rhombohedral TiRaF<sub>6</sub> (R-3m, #166) | ML-HSE06 | electronic permittivity: 2.40
orthorhombic ordered NaYTe<sub>1.5</sub>S<sub>0.5</sub> (Pna2<sub>1</sub>, #33) | ML-r2SCAN+rVV10 and HSE06 | electronic permittivity: 6.20
orthorhombic ordered K<sub>0.8</sub>Rb<sub>1.2</sub>ZnO<sub>2</sub> (Ama2, #40) | ML-r2SCAN | electronic permittivity by r2SCAN: 3.15
orthorhombic WCd<sub>3</sub>N<sub>4</sub> (Pmn2<sub>1</sub>, #31) | ML-HSE06 | electronic permittivity: 5.97
NiIn2Se4 (P-3m1) | ML-r2SCAN and r2SCAN+rVV10 | electronic permittivity: 8.0
orthorhombic Ba<sub>4</sub>OI<sub>6</sub> (Pbam, #55) | ML-HSE06 | electronic permittivity: 3.74
Ba2NdNbO6 (C2/m) | ML-r2SCAN | electronic permittivity: 4.50
trigonal MgCa<sub>2</sub>F<sub>6</sub> (P-3m1, #164) | ML-HSE06 | electronic permittivity: 2.21
hexagonal TiLa<sub>4</sub>Ca<sub>4</sub>BrN<sub>8</sub> (P-6m2, #187) | ML-HSE06 | electronic permittivity: 6.64
Er2Ti2O5S2 (I4/mmm) | ML-HSE06 | electronic permittivity: 5.58
trigonal MgAs<sub>2</sub>O<sub>6</sub> (P-31m, #162) | ML-r2SCAN | electronic permittivity by r2SCAN: 3.44
tetragonal Ag<sub>2</sub>SrGeS<sub>4</sub> (I-42m, #121) | ML-r2SCAN | electronic permittivity by r2SCAN: 6.12
tetragonal VNbSr<sub>4</sub>N<sub>6</sub> (I4<sub>1</sub>/a, #88) | ML-HSE06 | electronic permittivity: 5.59
cubic Mn<sub>4</sub>ErSm<sub>3</sub>O<sub>14</sub> (Fd-3m, #227) | ML-HSE06 | electronic permittivity: 6.02
tetragonal MoZrGaO<sub>6</sub> (P4<sub>2</sub>nm, #102) | ML-HSE06 | electronic permittivity: 5.28
triclinic PtZn<sub>2</sub>O<sub>4</sub> (P1, #1) | ML-r2SCANh | electronic permittivity: 5.37
Cd2Si2RhO8 (Pbam) | ML-r2SCAN | electronic permittivity: 4.57
orthorhombic Fe<sub>6</sub>V<sub>7</sub>K<sub>12</sub>Fr<sub>6</sub>O<sub>24</sub> (Pmm2, #25) | ML-HSE06 | electronic permittivity: 3.55
monoclinic rubidium trifluoromethoxide (P2<sub>1</sub>/c, #14) | ML-HSE06 | electronic permittivity: 1.93
tetragonal In<sub>2</sub>SiSe (I-42d, #122) | ML-HSE06+D3 | electronic permittivity: 10.3
Ti2Co2NiSb3O12 (P1) | ML-HSE06, on the structure from r2SCAN+U | electronic permittivity: 5.06
Na2VOF4 (C2/c) | ML-HSE06 | electronic permittivity: 2.15
trigonal Zn<sub>2</sub>Hf<sub>3</sub>GeS<sub>2</sub>O<sub>16</sub> (P31c, #159) | ML-r2SCANh | electronic permittivity: 3.26
monoclinic SnCuTiBaO<sub>6</sub> (C2/c, #15) | ML-r2SCAN+U and HSE06 | electronic permittivity: 4.12
hexagonal SnCs<sub>2</sub>Ge<sub>3</sub>O<sub>9</sub> (P6<sub>3</sub>/m, #176) | ML-r2SCAN | electronic permittivity by r2SCAN: 3.04
rhombohedral Sr<sub>2</sub>Cs<sub>2</sub>S<sub>3</sub> (R-3m, #166) | ML-HSE06 | electronic permittivity: 3.66
melilite-type CdBa<sub>2</sub>Ge<sub>2</sub>O<sub>7</sub> | ML-r2SCANh | electronic permittivity: 3.04
orthorhombic Ca<sub>2</sub>BaP<sub>2</sub> (Pnma, #62) | ML-r2SCAN | electronic permittivity: 6.69
triclinic InAg<sub>2</sub>BSe<sub>4</sub> (P-1, #2) | ML-r2SCAN | electronic permittivity by r2SCAN: 7.84
Mn2Ge3O8 (C2/m) | ML-r2SCAN+U and HSE06 | electronic permittivity: 3.59
tetragonal ZnRa<sub>3</sub>O<sub>4</sub> (I4/mmm, #139) | ML-r2SCAN | electronic permittivity: 4.26
tetragonal FeRb<sub>6</sub>Cl<sub>8</sub> (I4<sub>1</sub>/acd, #142) | ML-HSE06 | electronic permittivity: 2.36